A fitted model's guesses for possibly hypothetical materials (not simulated directly):

With ML-r2SCAN, we obtain for Sc2TaTi4N5 (R3) a room-temperature resistivity of 50 uOhm cm.
Calculations on AlN4Ta3 (Pm-3m) with ML-r2SCAN yield a room-temperature resistivity of 26.6 uOhm cm.
With ML-PBEsol, we obtain for MnCoAl2 (P4/mmm) a room-temperature resistivity of 9.2 uOhm cm.
With ML-r2SCAN, we obtain for N2SeTi3 (P6_3/mmc) a room-temperature resistivity of 45.8 uOhm cm.
Calculations on AgLi3Sn (R3m) with ML-r2SCAN yield a room-temperature resistivity of 19.7 uOhm cm.
With ML-PBEsol, we obtain for AlB7Zr4 (P-6m2) a room-temperature resistivity of 12.4 uOhm cm.
Calculations on La7ScAlIr3 (P63mc) with ML-r2SCAN yield a room-temperature resistivity of 240 uOhm cm.
Calculations on Ca3MgPt8 (P-62m) with ML-PBEsol yield a room-temperature resistivity of 32.6 uOhm cm.
With ML-r2SCAN, we obtain for Pt10RbRh3 (Amm2) a room-temperature resistivity of 33.0 uOhm cm.
Calculations on TiZr4C5 (I4/mmm) with ML-PBEsol + spin-orbit coupling yield a room-temperature resistivity of 18.6 uOhm cm.
With ML-PBEsol + spin-orbit coupling, we obtain for SrBeBi2 (I4/mmm) a room-temperature resistivity of 33.4 uOhm cm.
Calculations on Pd8Ru2Ga (C2/m) with ML-r2SCAN yield a room-temperature resistivity of 38.5 uOhm cm.
With ML-r2SCAN, we obtain for AlB4Ge3LuZr2 (P6/mmm) a room-temperature resistivity of 19.0 uOhm cm.
Calculations on Ga6Se (P21/c) with ML-r2SCAN yield a room-temperature resistivity of 48 uOhm cm.
Calculations on Hf6La6N13Ta2 (Amm2) with ML-r2SCAN yield a room-temperature resistivity of 58 uOhm cm.
Calculations on BaGe12Pt5 (C2/m) with ML-r2SCAN yield a room-temperature resistivity of 66 uOhm cm.
With ML-r2SCAN, we obtain for B4Ni4Zn (Immm) a room-temperature resistivity of 24.9 uOhm cm.
With ML-r2SCAN, we obtain for AgGe2TeSe2 (Cmcm) a room-temperature resistivity of 71 uOhm cm.
With ML-PBEsol, we obtain for Mn2Te3 (P6_3/mcm) a room-temperature resistivity of 64 uOhm cm.
Calculations on Ca3Zn5CoCu6Ir4 (Immm) with ML-r2SCAN yield a room-temperature resistivity of 28.8 uOhm cm.
Calculations on LaMo2Nb2Zr8 (P6_3/mmc) with ML-r2SCAN yield a room-temperature resistivity of 149 uOhm cm.
Calculations on In3Ni2Sn3Zr (P4mm) with ML-r2SCAN yield a room-temperature resistivity of 28.1 uOhm cm.
Calculations on La15Ge3P2N4 (R3) with ML-PBEsol + spin-orbit coupling yield a room-temperature resistivity of 234 uOhm cm.
Calculations on Ag4Ge2Hf3 (P-62m) with ML-r2SCAN yield a room-temperature resistivity of 80 uOhm cm.